Surrogate-model predictions

With ML-predicted r2SCAN+rVV10, we obtain for Immm Na₂PtO₂ (010) with an Im3̄m Na (100) overlayer (remark: this method failed a lab check: work of separation) a separation work of 0.65 J/m^2.
Calculations on P4/nmm Bi2OS2(001) on Pm-3m LaAlO3(110) with ML-predicted r2SCAN+rVV10 yield a separation work of 0.56 J/m^2.
Calculations on R-3m KYS2(0001) on R-3m RbHoS2(11-20) with ML-predicted r2SCAN+rVV10 yield a separation work of 0.35 J/m^2.
Calculations on P4/mmm TaRu(111) on Im-3m Fe(110) with ML-predicted r2SCAN+rVV10 yield a separation work of 4.34 J/m^2.
Calculations on V (110) bonded to TiSi-terminated Ti₅Si₃ (101̄1) with ML-predicted r2SCAN+rVV10 (remark: this method has passed no lab check, and failed one on pairs that react) yield an ideal work of separation (W_sep) of 3.94 J/m^2.
With ML-predicted r2SCAN+rVV10, we obtain for F4̄3m TiCoSb (110) with a C2/c Cu₆Sn₅ (100) overlayer (remark: this method failed a lab check: work of separation) a separation work of 2.22 J/m^2.
With ML-predicted r2SCAN+rVV10, we obtain for P63/mcm Hf5Ge3(10-10) on Fm-3m SrTe(100) (remark: this method failed a lab check: work of separation) a separation work of 1.31 J/m^2.
Calculations on P3̄m1 CaMg₂As₂ (101̄1) with a Fm3̄m Cu (100) overlayer with ML-predicted r2SCAN+rVV10 (remark: this method failed a lab check: work of separation) yield a separation work of 1.34 J/m^2.
With ML-predicted r2SCAN+rVV10, we obtain for P4/mmm TiAl(110) on C2/m Al2O3(100) (remark: this method failed a lab check: work of separation) a separation work of 0.99 J/m^2.
With ML-predicted r2SCAN+rVV10, we obtain for R3̄m Ba₃V₂O₈ (0001) with a Pm3̄m PrMg (110) overlayer (remark: this method failed a lab check: work of separation) a separation work of 0.61 J/m^2.
Calculations on Fm3̄m HoTe (100) with a Fm3̄m TiN (100) overlayer with ML-predicted r2SCAN+rVV10 yield a separation work of 1.12 J/m^2.
Calculations on Pmmn CuTe(001) on P-3m1 Co2AlSi2(01-11) with ML-predicted r2SCAN+rVV10 yield a separation work of 0.56 J/m^2.